Output of a DFT surrogate.

ML-r²SCAN, with HSE06's ε∞ run on Be3NiS4 [P3m1, #156] finished: static dielectric constant = 8.1
ML-r²SCAN and HSE06 run on KMgTiI3Br3 [Cc, #9] finished: static dielectric constant = 7.4
ML-PBEsol+U run on C8H2CdCl2O4 [P21/c] finished: static dielectric constant = 5.20
ML-r²SCAN run on CaMg2ZrO5 [Immm] finished: static dielectric constant = 36.9
ML-r²SCAN run on NaAc(CO3)2 [Pmc21, #26] finished: static dielectric constant = 8.4
ML-r²SCAN run on Rb2Pd [Fm-3m] finished: static dielectric constant = 9.2
ML-r²SCAN run on Zn3Si4Hg6Ru2O21 [P21/c, #14] finished: static dielectric constant = 14.1
ML-r²SCANh run on La3Ga5O12 [Ia-3d, #230] finished: static dielectric constant = 13.3
ML-r²SCAN+U and HSE06 run on FrZnBP2O8 [P-1, #2] finished: static dielectric constant = 5.76
ML-r²SCAN+U and HSE06 run on TiS3O8 [P1, #1] finished: static dielectric constant = 10.4
ML-r²SCAN run on GaGe3As4 [P4332] finished: static dielectric constant = 12.8
ML-r²SCAN+U and HSE06 run on elpasolite Cs2NaCeF6 finished: static dielectric constant = 8.5
ML-r²SCAN run on CaSO4 [Cmce, #64] finished: static dielectric constant = 6.9
ML-r²SCAN+rVV10 run on ReO3F [P2/c, #13] finished: static dielectric constant = 6.39
ML-r²SCAN run on AlTe [P63/mmc, #194] finished: static dielectric constant = 8.5
ML-r²SCAN and r²SCAN+rVV10 run on Cs2Hg6S7 [P42nm, #102] finished: static dielectric constant = 17.5
ML-r²SCAN and r²SCAN+rVV10 run on Ca2Si2SbAs3 [C2, #5] finished: static dielectric constant = 16.6
ML-r²SCAN0 run on HgMg3O4 [Pm-3m, #221] finished: static dielectric constant = 17.2
ML-r²SCAN+U, with HSE06's ε∞ run on CsBaBiTeO6 [P4/nmm, #129] finished: static dielectric constant = 29.7
ML-r²SCAN+U and PBEsol+U run on MnSn8Ge7F48 [Pmmm, #47] finished: static dielectric constant = 11.7
ML-r²SCAN run on CsNa2AlFeH8 [R3, #146] finished: static dielectric constant = 8.6
ML-r²SCAN run on LaGaO3 [P63cm] finished: static dielectric constant = 16.9
ML-r²SCAN run on Ba12Zr9Mo2O36 [Cmmm] finished: static dielectric constant = 75
ML-r²SCAN and r²SCAN+rVV10 run on PbSbF7 [P-1, #2] finished: static dielectric constant = 15.7